Crystal & Symmetry & Method & Result \\
\hline
Y9VGe14Ir10Pd7 & P-42m & ML-DFT (r2SCAN) & daylight transmittance of a 10 nm film 29.0 % \\
PuV10O15 & Cmce & ML-r2SCAN+U shifted to the HSE06 gap & predicted optical absorption onset relative to Eg 0.024 eV \\
InV3O9 & C2/c & ML-hybrid DFT (HSE06) & predicted smallest valence-to-conduction band separation at the same k-point 4.23 eV \\
MnAl4As4Se & R3m & ML-hybrid DFT (HSE06) & μ_0M_s 0.000 T \\